Estimated by a model fitted to DFT

Task: estimate the surrogate HSE06 result for the Cl_O-Li_Ga complex in β-Ga2O3 in C2/m.
Answer: binding energy of the neutral pair 4.23 eV